Estimates for ideal, clean interfaces

Formula  Method  Remark  Result
hexagonal WS2(0001)/rhombohedral NaInS2(10-14) stack  ML-r2SCAN+rVV10  -  work of separation per unit area 0.29 J m⁻²
ZrSi2-type HfGe2(021)/tetragonal Si3Ge(210) [diamond structure (310)] stack  ML-r2SCAN+rVV10  this method failed a lab check: work of separation  work of separation per unit area 1.81 J m⁻²
fluorite-type ThO2(110) covered by CoAl(110)  ML-r2SCAN+rVV10  this method failed a lab check: a work of adhesion's change between two substrates  interface separation energy 1.05 J m⁻²
rhombohedral PdCoO2(01-12)/rhombohedral MgPSe3(0001) stack  ML-r2SCAN+rVV10  this method failed a lab check: work of separation  work of separation per unit area 0.59 J m⁻²
A15 Cr3Si(110)/orthorhombic YF3(010) stack  ML-r2SCAN+rVV10  this method failed a lab check: work of separation  work of separation per unit area 1.17 J m⁻²
I4/mmm TiGa3(101) on Pm-3m Ba3SnO(100)  ML-r2SCAN+rVV10  -  work of separation per unit area 1.56 J m⁻²
β-W(111)/fluorite-type DyH2(111) stack  ML-r2SCAN+rVV10  -  work of separation per unit area 3.2 J m⁻²
cubic Laves phase ZrW2(110)/α-CdP2(100) stack  ML-r2SCAN+rVV10  this method failed a lab check: work of separation  work of separation per unit area 2.63 J m⁻²
orthorhombic Pd3S(001)/marcasite-type CuSe2(101) stack  ML-r2SCAN+rVV10  -  work of separation per unit area 1.71 J m⁻²
BN(0001) (layered boron nitride type) covered by Na(110)  ML-r2SCAN+rVV10  this method failed its lab check  interface separation energy 0.19 J m⁻²
trigonal SiO2(10-11)/monoclinic BiO2(111) stack  ML-r2SCAN+rVV10  -  work of separation per unit area 2.24 J m⁻²
B-type pentoxide-type Nb2O5(100) covered by CoAl(110)  ML-r2SCAN+rVV10  this method failed a lab check: a work of adhesion's change between two substrates  interface separation energy 1.25 J m⁻²
Fd-3m ScNi2(110) on P63/mmc Ta2GaC(0001)  ML-r2SCAN+rVV10  -  work of separation per unit area 4.87 J m⁻²
tugarinovite-type WO2(100) covered by Ni(111)  ML-r2SCAN+rVV10  this method has passed no lab check, and failed one on pairs that react  interface separation energy 2.29 J m⁻²
cubic Sc3InN(100)/trigonal TiSe2(0001) stack  ML-r2SCAN+rVV10  -  work of separation per unit area 1.87 J m⁻²
monoclinic TaS3(10-1)/cubic BAs(110) stack  ML-r2SCAN+rVV10  this method failed a lab check: work of separation  work of separation per unit area 0.38 J m⁻²
zircon-type YVO4(110) covered by Cu3Au(111)  ML-r2SCAN+rVV10  this method failed a lab check: a work of adhesion's change between two substrates  interface separation energy 0.68 J m⁻²
B-type pentoxide-type Nb2O5(110) covered by RuAl(110)  ML-r2SCAN+rVV10  this method failed a lab check: a work of adhesion's change between two substrates  interface separation energy 1.33 J m⁻²
P4/nmm PrOI(001) on P-4m2 HgCdTe2(001) [zincblende (100)]  ML-r2SCAN+rVV10  -  work of separation per unit area 0.18 J m⁻²
L10 MnPt(110)/orthorhombic Ba2ZnBi2(110) stack  ML-r2SCAN+rVV10  this method failed a lab check: work of separation  work of separation per unit area 1.4 J m⁻²
trigonal Ni2In3(0001)/rhombohedral Sb2Te2Se(0001) stack  ML-r2SCAN+rVV10  this method failed a lab check: work of separation  work of separation per unit area 0.6 J m⁻²
bcc Mo(100)/L12 VIr3(111) stack  ML-r2SCAN+rVV10  -  work of separation per unit area 5.2 J m⁻²
P4/mmm NbRu(101) on Pm-3m YZn(111)  ML-r2SCAN+rVV10  -  work of separation per unit area 3.29 J m⁻²
Ta(110) on Zr-ended Zr2SnC(0001) (211 MAX structure)  ML-r2SCAN+rVV10  this method has passed no lab check, and failed one on pairs that react  interface separation energy 4.09 J m⁻²